Estimates from a network trained on simulations (not simulated directly)

When monoclinic NaNd₂OsO₆ [P2₁/c] is calculated with ML-r²SCAN, the CBM effective mass is 4.9 m0.
We ran ML-r2SCAN+rVV10 on amorphous Hf26In11S63 (remark: a learned potential made the glass) and found that its modulus of elasticity in tension is 56 GPa.
When triclinic CaTb₃Y₂Ga₃F₂₀ [P1̄] is calculated with ML-r²SCAN (remark: 4f levels left out), the estimated band gap is 4.10 eV.
When cubic Mo₃Mn [Fm3̄m] is calculated with ML-r²SCAN, the plasma frequency is 4.84 eV.
We ran ML-HSE06 + spin-orbit coupling on In₀.₁₂₅Ga₀.₈₇₅N/AlN (substrate: Mg₀.₁₈₇₅Zn₀.₈₁₂₅O(101̄0)) (remark: this method failed a lab check) and found that its valence band offset ΔEv (positive if lower in AlN) is 0.65 eV.
We ran ML-r2SCAN with HSE06's shift on a-Ga–Sb–Se (8 at.% Ga, 61 at.% Sb and 31 at.% Se) (remark: a learned potential made the glass; this method failed a lab check) and found that its estimated Tauc gap is 0.39 eV.
We ran ML-r²SCAN on tetragonal SrZrNSeF [P4/nmm] and found that its shear elastic modulus is 42.6 GPa.
We ran ML-r2SCAN+rVV10 on BaGd2F12 [P-1] (remark: without LO-TO splitting) and found that its highest phonon wavenumber at q = 0 (without LO–TO splitting) is 577 1/cm.
We ran ML-r²SCAN on orthorhombic Tl₈Ag₄Mo₃O₁₅(011) surface [Pmmn] and found that its valence band maximum below the vacuum level is 5.08 eV.
We ran ML-r²SCAN on a stack with a mixed oxide of silver (50%) and titanium (50%) between amorphous SiO₂ and amorphous HfO₂ (remark: a learned potential made the glass; this method failed a lab check; the HfO2 is largely crystalline) and found that its ΔVth is -0.639 V.
When the V_C× defect in monoclinic Ni₂Ta₂C₃ [P2₁/c] (C-rich growth conditions) is calculated with ML-r²SCAN, the defect formation energy is 0.31 eV.
When Ba₀.₅Sr₀.₅Sn₀.₅Ge₀.₅O₃/Ba₀.₅Sr₀.₅TiO₃ (substrate: Ba₀.₅Ca₀.₅Hf₀.₅Ti₀.₅O₃(001)) is calculated with an ML model of a dielectric-dependent hybrid + spin-orbit coupling (remark: this method failed a lab check), the valence band offset ΔEv (positive if lower in Ba₀.₅Sr₀.₅TiO₃) is -0.55 eV.